Output of a DFT surrogate for materials that may not exist (not calculations)

formula	method	remark	ideal work of separation (W_sep) [J m-2]
film of WC(11-20) on PbZrO3(001)	ML-r2SCAN+rVV10	this method failed a lab check	2.41
film of TiS3(10-1) on AgInS2(110)	ML-r2SCAN+rVV10	this method failed a lab check	0.34
film of ScSb(100) on DyCl3(001), fit 2	ML-r2SCAN+rVV10	this method failed a lab check	0.22
film of Ti3InN(100) on MgBr2(0001)	ML-r2SCAN+rVV10	this method failed a lab check	0.28
Im-3 IrAs3(100) on R-3c Al2O3(0001)	ML-r2SCAN+rVV10	this method failed a lab check	0.72
film of ZrGe2(021) on SnO2(100)	ML-r2SCAN+rVV10	this method failed a lab check	1.58
Fm-3m Pt(100) on I-42d ZnGeP2(110)	ML-r2SCAN+rVV10	this method failed a lab check	3.38
film of PbI2(0001) [4H polytype] on triclinic HfZrO4(101) [baddeleyite (-101)]	ML-r2SCAN+rVV10	this method failed a lab check	0.35
film of Ru(0001) on Cu2GeS3(010)	ML-r2SCAN+rVV10	this method failed a lab check	2.66
film of Mo5Si3(101) on Mg(0001)	ML-r2SCAN+rVV10	this method failed a lab check	2.38
Pnma PdGe(011) on R-3 SbI3(01-12)	ML-r2SCAN+rVV10	this method failed a lab check	0.51
film of Li2O(111) on ferroelectric orthorhombic HfO2(100)	ML-r2SCAN+rVV10	this method failed a lab check	1.19
film of YMg(110) on CuGaS2(101), fit 2	ML-r2SCAN+rVV10	this method failed a lab check	2.15
film of Ru7B3(0001) on cubic C(110)	ML-r2SCAN+rVV10	this method failed a lab check	4.99
film of Hf5Si3(0001) on HoMg(111), fit 4	ML-r2SCAN+rVV10	this method failed a lab check	3.10
film of SrSn(010) on CdGeAs2(110)	ML-r2SCAN+rVV10	this method failed a lab check	0.98
film of NdRhO3(001) on KAgO(101), fit 2	ML-r2SCAN+rVV10	this method failed a lab check	1.07
P63/mmc CrSb(10-11) on Pnma IrGe(001)	ML-r2SCAN+rVV10	this method failed a lab check	2.52
film of KF(100) on Ge(110)	ML-r2SCAN+rVV10	this method failed a lab check	0.17
film of AuSn(10-11) on GaGeTe(0001)	ML-r2SCAN+rVV10	this method failed a lab check	0.45
film of RuO2(110) on Zr3Al3C5(0001), fit 2	ML-r2SCAN+rVV10	this method failed a lab check	3.82
film of BaZnF4(110) on GaAs(110)	ML-r2SCAN+rVV10	this method failed a lab check	0.85
film of Cs(110) on Ti3SiC2(0001)	ML-r2SCAN+rVV10	this method failed a lab check	1.08
P-3m1 Pr2O2Se(01-11) on F-43m InSb(100)	ML-r2SCAN+rVV10	this method failed a lab check	0.53